Estimated by a model fitted to DFT

ML-estimated r2SCAN+rVV10 run on Ia-3 La2O3(110)/F-43m ZnSe(110) interface finished: interface separation energy = 1.19 J/m2
ML-estimated r2SCAN+rVV10 run on I4/mcm Mo5Si3(100)/I4/mmm NbGa3(101) interface finished: interface separation energy = 3.7 J/m2
ML-estimated r2SCAN+rVV10 run on Pm-3m SmRh(110)/Fm-3m Al(110) interface finished: interface separation energy = 2.89 J/m2
ML-estimated r2SCAN+rVV10 run on Al3Sc(111) on a rutile-type GeO2(110) substrate (remark: this method failed a lab check: a work of adhesion's change between two substrates) finished: work of interfacial separation per unit area = 1.8 J/m2
ML-estimated r2SCAN+rVV10 run on P6_3/mmc Zn(0001)/I4_1/amd YSi2(001) interface finished: interface separation energy = 1.49 J/m2
ML-estimated r2SCAN+rVV10 run on Pnma IrGe(001) on Fm-3m KCl(100) (remark: this method failed a lab check: work of separation) finished: interface separation energy = 0.37 J/m2
ML-estimated r2SCAN+rVV10 run on C2/m SrBi2O4(100)/F-43m BP(100) interface finished: interface separation energy = 0.86 J/m2
ML-estimated r2SCAN+rVV10 run on Im-3m W(110)/P3_121 GeO2(10-10) interface (remark: this method failed a lab check: work of separation) finished: interface separation energy = 3.35 J/m2